Output of a DFT surrogate (not simulated directly)

crystal & space group & theory & sunlight absorbed by an opaque piece [%] \\
\hline
Ag2Ir5Ge2 & P-1 & ML-r2SCAN & 38.8 \\
Pt2Rh2Zr7 & Imm2 & ML-r2SCAN & 40.1 \\
CrAu3 & P4/mmm & ML-r2SCAN & 35.2 \\
B2NiV2 & P63/mmc & ML-r2SCAN & 41.0 \\
BaIn2SrY2 & P-3m1 & ML-r2SCAN & 48.6 \\
Cu7Fe4Ga2Pd2Rh2 & P4/mmm & ML-r2SCAN & 35.5 \\
Cr2In & I4/mcm & ML-r2SCAN & 48.8 \\
N6SrZn5 & C2/m & ML-r2SCAN & 63.1 \\
AgHf2Pd3 & Cmmm & ML-r2SCAN & 48.1 \\
Bi6Ge3Ni14Pt5 & P63mc & ML-r2SCAN & 38.8 \\
Ag5Mg2O10Sr3 & P1 & ML-r2SCAN & 66.7 \\
IrNbSi & Pnma & ML-r2SCAN & 44.9 \\
MgPd2Zn4 & I4/mmm & ML-r2SCAN & 25.7 \\
PtRh2Ru & I-4m2 & ML-r2SCAN & 17.9 \\
CoTiV & Cmcm & ML-r2SCAN & 41.1 \\
Rh2ScTa & P4/mmm & ML-r2SCAN & 40.6 \\
Ga3GePd4Y2 & P-4m2 & ML-r2SCAN & 35.0 \\
Sc4Si & P-1 & ML-r2SCAN & 47.6 \\
Ca5Mg4Pd & P4/mmm & ML-r2SCAN & 29.1 \\
Ca2Y2Si2O & I4/mmm & ML-r2SCAN & 59.9 \\
Cu6F6Mn3PdSn2 & P63/mmc & ML-r2SCAN & 52.5 \\
Ni4RuTa & R3m & ML-r2SCAN & 34.4 \\
AsLa4S2 & Cmcm & ML-r2SCAN+rVV10 & 51.6 \\
La3Ni8Rh & R-3m & ML-r2SCAN & 40.5 \\